A fitted model's guesses for possibly hypothetical materials (not calculations).

crystal	space group	theory	remark	predicted band gap [eV]
H9 N1 O6 Se13	P-1	ML-HSE	-	2.3
Lu1 Nd1 O4 Sr1	Cmcm	ML-HSE	4f levels left out	4.4
O4 Pt1 Zn2	Imma	ML-GW (G0W0@r²SCAN)	-	2.4
MgHg3Se4	I-43m	ML-HSE06+D3	-	0.8